an ML model of a dielectric-dependent hybrid with spin–orbit coupling predicts that Ba0.5Pb0.5HfO3/LaScO3 on NdGaO3(001) (remark: this method failed a lab check) has a VBO (Ba0.5Pb0.5HfO3 − LaScO3) of 0.53 eV.